Compound; Space group; Functional; Result
Cu2BeSiSe2S2; Pmn21; ML-r²SCAN; electronic dielectric constant 7.14
MgV2CuAs2O12; P-4, #81; ML-r²SCAN; electronic dielectric constant 4.28
dysprosium titanate; Fd-3m, #227; ML-HSE06, on the structure from r²SCAN; optical dielectric constant ε_∞ calculated with HSE06 4.95
Sr6HfO8; Fm-3m, #225; ML-r²SCAN; electronic dielectric constant 3.33
Mg14SnTe16; Imm2, #44; ML-r²SCAN and r²SCAN+rVV10; electronic dielectric constant 5.60
MgBe6Zn6Cd2Te15; I4/m, #87; ML-r²SCAN; r2SCAN high-frequency relative permittivity 7.27
MnSc2O4; Imma; ML-HSE06; electronic dielectric constant 4.01
Sr2CePtO6; P4, #75; ML-HSE06, on the structure from r²SCAN+U; optical dielectric constant ε_∞ calculated with HSE06 5.12
CaMoPd2F12; P1, #1; ML-HSE06; electronic dielectric constant 2.51
BaCoF6; C2/m, #12; ML-HSE06; electronic dielectric constant 2.77
nickel tungstate; C2/m, #12; ML-HSE06; electronic dielectric constant 4.11
Sr3Ca9N4F12; I-42d; ML-r²SCAN; r2SCAN high-frequency relative permittivity 3.28